{"formula": "cobaltic fluoride (CoF3)", "sg": "Cmmm, No. 65", "case": "neutral vacant F site (Va_F), in the fluorine-rich limit", "xc": "ML-r2SCAN+U", "E_f [eV]": 2.70}
{"formula": "strontium lanthanum rhodium oxide Sr3LaRhO6", "sg": "R-3c, No. 167", "case": "paired Sr-on-La and La-on-Sr antisites, charge: 0", "xc": "ML-r2SCAN", "close anti-site pair energy [eV]": 0.87}
{"formula": "Ta-Nb-Ru compound Ta2NbRu3", "sg": "Pmma, No. 51", "xc": "ML-r2SCAN", "ΔEf [eV/atom]": -0.36}
{"formula": "interface between Ta2B and BP(001)", "xc": "ML-r2SCAN", "interface energy per unit area [J/m²]": 1.82}